Machine-learning estimates, not calculations

When tetragonal MgAs4(101) on hexagonal ZnO(10-10) is calculated with surrogate r2SCAN+rVV10, the ideal work of separation (W_sep) is 1.21 J/m².